Machine-learning estimates, not calculations

Task: estimate the surrogate HSE result for Y on Ga's site next to interstitial Ni in CuAu-I ordered InGaAs2 (space group P-4m2) (an ordered alloy) (remark: shallow levels aren't counted).
Answer: (+/0) charge transition level below the CBM 0.5 eV

Q: What does ML-predicted HSE give for the Pd-Sb pair (Pd_Si–Sb_Si) in diamond cubic elemental silicon (space group Fd-3m) (remark: shallow levels aren't counted)?
A: The (0/-) charge transition level below the CBM is 0.13 eV.

Q: What does ML-predicted HSE give for the N-Cr pair (N_O–Cr_i) in monoclinic gallium sesquioxide (remark: shallow levels aren't counted)?
A: The (2+/+) charge transition level below the CBM is 2.23 eV.

Task: estimate the surrogate HSE result for the Na-Co pair (Na_Ga–Co_i) in zinc-blende gallium monoarsenide (space group F-43m) (remark: shallow levels aren't counted).
Answer: (0/-) charge transition level below the CBM 1.25 eV

Task: estimate the ML-estimated HSE result for a vacancy of Si next to interstitial K in α-quartz SiO2 (space group P3221) (remark: shallow levels aren't counted).
Answer: (2-/3-) charge transition level below the CBM 2.44 eV

Q: What does ML-predicted HSE give for the Be-Zn pair (Be_Al–Zn_Al) in alpha-aluminum(III) oxide (space group R-3c) (remark: shallow levels aren't counted)?
A: The (-/2-) charge transition level below the CBM is 6.26 eV.

Q: What does ML-estimated HSE give for Y on B's site next to Zr on B's site in BN (space group F-43m) (remark: shallow levels aren't counted)?
A: The (+/0) charge transition level below the CBM is 1.32 eV.

Task: estimate the ML-predicted HSE result for Ga on C's site next to Ga on Si's site in 4H-SiC (space group P63mc) (remark: shallow levels aren't counted).
Answer: (2+/+) charge transition level below the CBM 3.03 eV

Task: estimate the surrogate HSE result for the F-Be pair (F_N–Be_i) in alpha-gallium mononitride (remark: shallow levels aren't counted).
Answer: (2+/0) charge transition level below the CBM 0.26 eV

Task: estimate the ML-predicted HSE result for Ge on Ce's site next to Zn on Ce's site in fluorite CeO2 (remark: shallow levels aren't counted).
Answer: (2+/+) charge transition level below the CBM 3.02 eV

Q: What does surrogate HSE give for the Cd-Mn pair (Cd_Hf–Mn_Hf) in monoclinic hafnium(IV) oxide (remark: shallow levels aren't counted)?
A: The (2-/3-) charge transition level below the CBM is 3.36 eV.

Q: What does ML-estimated HSE give for Be on In's site next to Zr on In's site in bixbyite In2O3 (space group Ia-3) (remark: shallow levels aren't counted)?
A: The (2+/+) charge transition level below the CBM is 2.01 eV.

Q: What does ML-HSE give for the C-Zn pair (C_Mg–Zn_Mg) in B1 magnesium monoxide (remark: shallow levels aren't counted)?
A: The (2-/3-) charge transition level below the CBM is 0.32 eV.

Q: What does ML-predicted HSE give for Mn on Ca's site next to interstitial F in CaF2 (space group Fm-3m) (remark: shallow levels aren't counted)?
A: The (+/0) charge transition level below the CBM is 7.33 eV.

Q: What does surrogate HSE give for the Ca-Sc pair (Ca_Si–Sc_Si) in beta-trisilicon tetranitride (space group P6_3/m) (remark: shallow levels aren't counted)?
A: The (-/2-) charge transition level below the CBM is 3.87 eV.

Task: estimate the ML-estimated HSE result for the C-Se pair (C_Zn–Se_Zn) in zinc-blende ZnSe (space group F-43m) (remark: shallow levels aren't counted).
Answer: (2+/0) charge transition level below the CBM 1.26 eV

Task: estimate the ML-estimated HSE result for the Ge-Cu pair (Ge_Zr–Cu_i) in baddeleyite (zirconium(IV) oxide) (remark: shallow levels aren't counted).
Answer: (+/-) charge transition level below the CBM 1.75 eV

Task: estimate the estimated HSE result for Al on Zn's site next to interstitial Cr in wurtzite ZnO (space group P63mc) (remark: shallow levels aren't counted).
Answer: (2+/+) charge transition level below the CBM 0.74 eV

Task: estimate the ML-HSE result for the N-Ni pair (N_C–Ni_i) in carbon (space group Fd-3m) (remark: shallow levels aren't counted).
Answer: (0/-) charge transition level below the CBM 0.98 eV

Task: estimate the surrogate HSE result for the As-Br pair (As_Ge–Br_Ge) in diamond-cubic germanium (space group Fd-3m) (remark: shallow levels aren't counted).
Answer: (+/0) charge transition level below the CBM 0.21 eV

Task: estimate the ML-predicted HSE result for the Al-C pair (Al_Mo–C_i) in 2H-moly disulfide (space group P6_3/mmc) (remark: shallow levels aren't counted).
Answer: (+/-) charge transition level below the CBM 1.33 eV

Q: What does estimated HSE give for Fe on Al's site next to interstitial N in wurtzite AlN (space group P63mc) (remark: shallow levels aren't counted)?
A: The (2-/4-) charge transition level below the CBM is 0.17 eV.

Q: What does ML-predicted HSE give for the K-Mg pair (K_Ga–Mg_Ga) in zinc-blende gallium monophosphide (remark: shallow levels aren't counted)?
A: The (0/-) charge transition level below the CBM is 1.99 eV.

Q: What does surrogate HSE give for the Ga-Sr pair (Ga_Sn–Sr_Sn) in rutile tin(IV) oxide (space group P4_2/mnm) (remark: shallow levels aren't counted)?
A: The (0/-) charge transition level below the CBM is 1.86 eV.

Q: What does ML-estimated HSE give for the Na-Si pair (Na_Ge–Si_O) in alpha-quartz germanium(IV) oxide (space group P3_121) (remark: shallow levels aren't counted)?
A: The (2+/+) charge transition level below the CBM is 3.14 eV.

Task: estimate the surrogate HSE result for the C-vacancy pair (C_La–Va_La) in hexagonal lanthanum sesquioxide (remark: shallow levels aren't counted).
Answer: (+/0) charge transition level below the CBM 4.17 eV

Q: What does ML-predicted HSE give for the Zn-Zr pair (Zn_Y–Zr_Y) in cubic yttrium sesquioxide (remark: shallow levels aren't counted)?
A: The (2+/+) charge transition level below the CBM is 5.03 eV.

Q: What does surrogate HSE give for the Na-Sc pair (Na_Hf–Sc_Hf) in ordered Hf0.5Zr0.5O2 (space group Pc) (modeled as an ordered alloy) (remark: shallow levels aren't counted)?
A: The (0/-) charge transition level below the CBM is 4.55 eV.

Q: What does ML-estimated HSE give for B on Ge's site next to N on Si's site in zinc-blende SiGe (space group F-43m) (an ordered alloy) (remark: shallow levels aren't counted)?
A: The (0/-) charge transition level below the CBM is 0.43 eV.